Estimates for ideal, clean interfaces

| Compound | Theory | Remark | Result |
|---|---|---|---|
| film of orthorhombic Ti3B4 (001) on MAX-phase Ti2GaN (0001) | ML-estimated r²SCAN+rVV10 | - | work of interfacial separation 3.56 J/m^2 |
| film of rhombohedral Sr2NI (10-14) on orthorhombic MoO3 (100) | ML-estimated r²SCAN+rVV10 | - | work of interfacial separation 0.76 J/m^2 |
| Sc(0001) on Ca-ended CaSnO3(010) (orthorhombic perovskite structure) | ML-estimated r²SCAN+rVV10 | this method failed a lab check: a work of adhesion's change between two substrates | work of separation (WoS) 1.9 J/m^2 |
| K (110) on a CaWO4 (001) substrate | ML-estimated r²SCAN+rVV10 | this method failed a lab check: a work of adhesion's change between two substrates | work of separation (WoS) 0.56 J/m^2 |
| film of rhombohedral NdAlO3 (10-14) on orthorhombic Sc2S3 (001) | ML-estimated r²SCAN+rVV10 | - | work of interfacial separation 1.03 J/m^2 |
| Rh (001) on an YTaO4 (−111) substrate | ML-estimated r²SCAN+rVV10 | this method failed a lab check: a work of adhesion's change between two substrates | work of separation (WoS) 1.39 J/m^2 |
| film of tetragonal WSi2 (110) on hexagonal Sc5Si3 (0001) | ML-estimated r²SCAN+rVV10 | - | work of interfacial separation 3.18 J/m^2 |
| R-3 CaSnF6(01-12) on P42/mnm SnO2(100) | ML-estimated r²SCAN+rVV10 | - | work of interfacial separation 0.95 J/m^2 |
| film of cubic YIr2 (110) on trigonal Cs2PtC2 (10-10) | ML-estimated r²SCAN+rVV10 | this method failed a lab check: work of separation | work of interfacial separation 0.92 J/m^2 |
| film of face-centered cubic Al (100) on cubic YZn (110) | ML-estimated r²SCAN+rVV10 | - | work of interfacial separation 2.32 J/m^2 |
| film of bcc Cr (110) on cubic ScSe (100) | ML-estimated r²SCAN+rVV10 | - | work of interfacial separation 1.92 J/m^2 |
| film of orthorhombic BiInO3 (100) on cubic RbF (100) | ML-estimated r²SCAN+rVV10 | - | work of interfacial separation 0.44 J/m^2 |